ML-DFT-r2SCAN predicts that amorphous Si56Sr35La9 oxide (remark: a learned potential made the glass) has a formation energy of -3.17 eV/atom.
ML-DFT-r2SCAN gives amorphous Ti$_{0.68}$Si$_{0.32}$O$_{1.217}$N$_{0.522}$ (remark: a learned potential made the glass) a formation energy of -2.30 eV/atom.
ML-DFT-r2SCAN gives amorphous Al49Ta33S18 oxide (remark: a learned potential made the glass) a formation energy of -2.92 eV/atom.
ML-r2SCAN+D3 gives amorphous As$_{66}$Se$_{34}$ (remark: a learned potential made the glass) a formation energy of 0.05 eV/atom.
ML-r2SCAN+D3 gives amorphous Ge27Ga6Sb67 (remark: a learned potential made the glass) a formation energy of -0.03 eV/atom.
ML-DFT-r2SCAN predicts that amorphous (Al$_2$O$_3$)$_{0.561}$(Ta$_2$O$_5$)$_{0.193}$(MgO)$_{0.175}$(SiO$_2$)$_{0.07}$ (remark: a learned potential made the glass) has a formation energy of -3.06 eV/atom.
ML-r2SCAN+D3 gives amorphous Ge$_4$Si$_7$Sb$_8$Se$_{81}$ (remark: a learned potential made the glass) a formation energy of -0.09 eV/atom.
ML-DFT-r2SCAN gives amorphous Mg$_{0.8}$Al$_{0.2}$O$_{0.55}$N$_{0.367}$ (remark: a learned potential made the glass) a formation energy of -1.99 eV/atom.
ML-r2SCAN+D3 predicts that amorphous As$_{75}$Te$_{25}$ (at.%) (remark: a learned potential made the glass) has a formation energy of 0.12 eV/atom.
ML-DFT-r2SCAN predicts that amorphous (SiO$_2$)$_{0.78}$(Al$_2$O$_3$)$_{0.152}$(Sc$_2$O$_3$)$_{0.067}$ (remark: a learned potential made the glass) has a formation energy of -3.03 eV/atom.
ML-r2SCAN+D3 gives amorphous Ge$_{30}$Sb$_{19}$Te$_{51}$ (remark: a learned potential made the glass) a formation energy of 0.04 eV/atom.
ML-DFT-r2SCAN gives amorphous aluminum silicon yttrium strontium oxide (Al0.54Si0.3Y0.12Sr0.04O1.63) (remark: a learned potential made the glass) a formation energy of -3.17 eV/atom.
ML-DFT-r2SCAN predicts that amorphous Si$_{0.65}$Al$_{0.31}$Y$_{0.04}$O$_{1.491}$N$_{0.223}$ (remark: a learned potential made the glass) has a formation energy of -2.72 eV/atom.
ML-DFT-r2SCAN gives amorphous Si$_{0.58}$Ta$_{0.37}$Ti$_{0.05}$O$_{1.093}$N$_{0.728}$ (remark: a learned potential made the glass) a formation energy of -2.09 eV/atom.
ML-r2SCAN+D3 predicts that amorphous Si$_{11}$As$_{26}$Sb$_{18}$Se$_{45}$ (remark: a learned potential made the glass) has a formation energy of -0.13 eV/atom.
ML-DFT-r2SCAN predicts that amorphous Al55Si45 oxynitride with 29% N (remark: a learned potential made the glass) has a formation energy of -2.41 eV/atom.
ML-DFT-r2SCAN gives amorphous Y68Sb32 oxynitride with 32% N (remark: a learned potential made the glass) a formation energy of -2.35 eV/atom.
ML-DFT-r2SCAN predicts that amorphous (SiO$_2$)$_{0.936}$(Y$_2$O$_3$)$_{0.064}$ (remark: a learned potential made the glass) has a formation energy of -3.01 eV/atom.
ML-r2SCAN+D3 predicts that amorphous As36Al3Se61 (remark: a learned potential made the glass) has a formation energy of -0.07 eV/atom.
ML-DFT-r2SCAN gives amorphous Si78Ta22 oxynitride with 12% N (remark: a learned potential made the glass) a formation energy of -2.64 eV/atom.
ML-r2SCAN+D3 predicts that amorphous Ga$_{16}$As$_{41}$S$_{43}$ (remark: a learned potential made the glass) has a formation energy of -0.23 eV/atom.
ML-DFT-r2SCAN predicts that amorphous Si84Ta16 oxynitride with 17% N (remark: a learned potential made the glass) has a formation energy of -2.52 eV/atom.
ML-DFT-r2SCAN gives amorphous (SiO$_2$)$_{0.958}$(Y$_2$O$_3$)$_{0.042}$ (remark: a learned potential made the glass) a formation energy of -2.98 eV/atom.
ML-DFT-r2SCAN predicts that amorphous Al$_{0.58}$Si$_{0.29}$La$_{0.13}$O$_{1.344}$N$_{0.201}$ (remark: a learned potential made the glass) has a formation energy of -2.88 eV/atom.
ML-DFT-r2SCAN predicts that amorphous Si79Al21 oxynitride with 37% N (remark: a learned potential made the glass) has a formation energy of -2.16 eV/atom.
ML-r2SCAN+D3 predicts that amorphous Ge24As12Te44Se20 (remark: a learned potential made the glass) has a formation energy of 0.01 eV/atom.
ML-DFT-r2SCAN predicts that melt-quenched amorphous La₀.₄₄Si₀.₄₃Mg₀.₁₃OxNy (N/(N+O) = 0.34) (remark: a learned potential made the glass) has a formation energy of -2.62 eV/atom.
ML-r2SCAN+D3 gives amorphous Ge$_{36}$As$_8$Se$_{56}$ (remark: a learned potential made the glass) a formation energy of -0.14 eV/atom.
ML-DFT-r2SCAN gives amorphous (SiO$_2$)$_{0.649}$(Y$_2$O$_3$)$_{0.299}$(TiO$_2$)$_{0.052}$ (remark: a learned potential made the glass) a formation energy of -3.35 eV/atom.
ML-DFT-r2SCAN predicts that amorphous Si$_{0.92}$La$_{0.08}$O$_{1.106}$N$_{0.57}$ (remark: a learned potential made the glass) has a formation energy of -2.25 eV/atom.
ML-r2SCAN+D3 predicts that amorphous As$_{12}$Se$_{88}$ (remark: a learned potential made the glass) has a formation energy of 0.06 eV/atom.
ML-DFT-r2SCAN gives amorphous Si$_{0.98}$La$_{0.02}$O$_{1.548}$N$_{0.295}$ (remark: a learned potential made the glass) a formation energy of -2.56 eV/atom.